At the ML-DFT-r2SCAN level, Zr3Ir2AuZn3 in P-62m shows an E_coh of 5.04 eV atom⁻¹.
At the ML-DFT-r2SCAN level, CoTiBi in P-62m shows an E_coh of 3.88 eV atom⁻¹.
At the ML-DFT-r2SCAN level, Al₄Ti₂O₈(OH)F₃ in Pc, #7 shows an E_coh of 6.12 eV atom⁻¹.
At the ML-DFT-r2SCAN level, Sc₉Ta₂Si₁₄Pd₆ in P4̄m2, #115 shows an E_coh of 5.37 eV atom⁻¹.
According to ML-r2SCAN+rVV10, RbTbSiSe₄ in P2₁, #4 has an E_coh of 4.45 eV atom⁻¹.
According to ML-DFT-r2SCAN, Cs₂TlIBr₂ in P3̄m1, #164 has an E_coh of 2.80 eV atom⁻¹.
At the ML-DFT-r2SCAN level, LaMnBi6 in P4/mmm shows an E_coh of 2.89 eV atom⁻¹.
At the ML-DFT-r2SCAN level, PdSnGa₂Al in P3m1, #156 shows an E_coh of 3.55 eV atom⁻¹.
According to ML-DFT-r2SCAN, TiTaGe in P-62m has an E_coh of 6.08 eV atom⁻¹.
At the ML-DFT-r2SCAN level, BaLaIrO6 in P312 shows an E_coh of 5.39 eV atom⁻¹.
According to ML-DFT-r2SCAN, La₂MnInS₅ in Cmc2₁, #36 has an E_coh of 4.85 eV atom⁻¹.
According to ML-DFT-r2SCAN, Sr₃Cu₃Ge₂O₁₀ in Cm, #8 has an E_coh of 4.90 eV atom⁻¹.